Surrogate-model predictions

{"compound": "monoclinic hafnium oxide", "system": "Fe diffusing interstitially, q = +3", "method": "surrogate DFT-HSE06", "migration barrier [eV]": 3.33}
{"compound": "ZrO2", "space_group": "P42/nmc", "system": "Mo migration by the interstitial mechanism, tetragonal, charge +3", "method": "ML-estimated DFT-r2SCAN", "migration barrier [eV]": 2.22}
{"compound": "4H-SiC", "space_group": "P63mc", "system": "Be on Si's site next to Cl on Si's site", "method": "estimated DFT-HSE06", "binding energy of the complex (neutral defects, positive means attraction) [eV]": 4.25}
{"compound": "silicon", "system": "substitutional Nb atom next to a substitutional Se atom", "method": "ML-predicted DFT-HSE06", "remark": "shallow levels aren't counted", "charge-state transition level (0/1+) under the CBM [eV]": 0.28}